Q: What does ML-r2SCAN+U give for Sr2CaGaO5 (space group Ima2)?
A: The Debye temperature θD from the average phonon frequency is 536 K.

Task: estimate the ML-r2SCAN+rVV10 result for orthorhombic BeCr2SeO3 (space group Imm2).
Answer: ρ 5.0 g/cm^3

Task: estimate the ML-r2SCAN result for CaCuZn4 (space group P-6m2).
Answer: E_form (SOC) -0.2 eV per atom

Task: estimate the ML-r2SCAN result for monoclinic ordered Hf3.6Zr2.4P5 (space group C2/m).
Answer: spectral reflectance R(λ) at 550 nm 51 %

Task: estimate the ML-r2SCAN+rVV10 result for monoclinic GeAsO (space group C2).
Answer: Debye temperature θD 254 K

Task: estimate the ML-r2SCAN result for triclinic C7H7NS4W (space group P-1).
Answer: Frohlich coupling strength for holes 1.6

Task: estimate the ML-HSE06 result for BePdClF3 (space group Aem2).
Answer: predicted smallest direct band-gap energy Eg,dir 2.8 eV

Task: estimate the ML-r2SCAN+U and HSE06 result for orthorhombic SrVSi4O11 (space group Pna21).
Answer: stiffness matrix element C12 22 GPa

Q: What does ML-r2SCAN give for monoclinic La5Zn2Fe4Pt (space group P2)?
A: The D(EF) is 0.8 per eV per atom.

Q: What does ML-r2SCAN+rVV10 give for monoclinic Sr2LaZrAs4 (space group P2/m)?
A: The largest principal plasma frequency is 3.0 eV.

Q: What does ML-r2SCAN give for tetragonal CaZn10Ga10Co6Cu (space group I-4m2)?
A: The AU is 0.24.

Task: estimate the ML-r2SCAN result for TiNi4Cu4 (space group I4/mmm) (remark: probably metallic, and in good metals electrons carry most of the heat).
Answer: minimum lattice thermal conductivity 1.3 W/mK

Task: estimate the ML-r2SCAN result for a (110) slab of tetragonal chromium disilicide (CrSi2) (space group P4/mmm).
Answer: mean tensile surface stress (τ11 + τ22)/2 3.0 N/m

Task: estimate the ML-r2SCAN result for rhombohedral BiMnSc2O6 (space group R3).
Answer: cohesive energy including spin-orbit coupling 5.7 eV per atom

Q: What does ML-r2SCAN give for tetragonal ZnGa2Sn2 (space group P4/mbm)?
A: The imaginary dielectric function ε2 (interband only) at 5 eV is 1.9.

Task: estimate the ML-r2SCAN result for YHfPt2 (space group P21/m).
Answer: imaginary dielectric function ε2 (interband only) at 0.75 eV 47